Estimated by a model fitted to DFT

Compound, Method, Remark, Work of separation [J/m²]
tetragonal Ag₄SiO₄(110) on a rhombohedral SrCN₂(11-20) substrate, surrogate r2SCAN+rVV10, -, 1.2
bct In(110) on an A15 Nb₃Au(110) substrate, surrogate r2SCAN+rVV10, -, 3.1
cubic Mo₃Ge(100) on a B2 HoHg(100) substrate, surrogate r2SCAN+rVV10, -, 3.4
cubic PmPo(100) on a hexagonal NbN(10-12) substrate, surrogate r2SCAN+rVV10, -, 2.3
cubic PbS(100) on a cubic TiCoSb(110) substrate, surrogate r2SCAN+rVV10, -, 1.5
γ-Ni(100) on a face-centered cubic Pd(110) substrate, surrogate r2SCAN+rVV10, -, 3.6
Fm-3m NaCl(100) on R-3 La4Ti3O12(0001), surrogate r2SCAN+rVV10, -, 0.5
cubic ScB₁₂(100) on a fcc Cu(100) substrate, surrogate r2SCAN+rVV10, -, 3.5
Rh(001) bonded to Zr-ended SrZrO₃(010) (orthorhombic perovskite type), surrogate r2SCAN+rVV10, this method failed a lab check: a work of adhesion's change between two substrates, 1.7
TaN(10-10) (P-6m2) on a cubic PtP₂(100) substrate, surrogate r2SCAN+rVV10, this method failed a lab check: work of separation, 1.4
tetragonal ZnCN₂(110) on an orthorhombic InGaN₂(100) [wurtzite (11-20)] substrate, surrogate r2SCAN+rVV10, -, 1.1
Pmmn Cu3Ge(001) on Fd-3m LaNi2(100), surrogate r2SCAN+rVV10, -, 2.7